Estimates, from a fitted model

Table. ML-estimated volume per atom [Å³].
KNaO4W 16.45
HgI12La6Si [R-3, #148] 41.4
HgTeAsI3F8 22.5
NaZn(SO4)F 11.69
K0.87Tl0.13EuPSe4 29.3
Li3Nb2BiO8 11.53
AsFO4Ti 12.43
Ga6La2S21Si3Tl6 24.9
CISm 25.5
As3CeH8O7 11.94
AlB2-type gadolinium diboride 12.42
O6Rb5Re 19.62
Cd3Mo3O20Sr6W 13.57
C20H20MgN6O9 10.05
Nd2MgO4 13.24
BaCoTe1.5S0.5 [P3121] 28.6
CuH2O20Sr6Te4 12.90
CaZnAs0.96P0.04HO5 11.16
B3Ba7BrCO13 [Pbam, #55] 16.93
Dy2O28W7Zr2 15.66
GeH12Ag2O4F6 10.22
Ge2O7RbSrY 15.78
Ag3H4O15VW3 12.16
C2Cl3NPd 21.5
Se3Zr8 20.8
LiPSr 22.0
Nd4O7Pd 14.52
As3Cu4La 16.92
K3Ba3Cr6Pd2F31 14.42
Li2Si7Sm5 20.7
In3SbSe4 29.2
BrKO2 19.42